Properties predicted by machine learning:

Calculations on a neutral sulfur vacancy in monoclinic indium sulfide In2S3 (space group Cc) (under sulfur-rich conditions) with ML-r2SCAN yield a defect formation enthalpy ΔHf of 1.30 eV.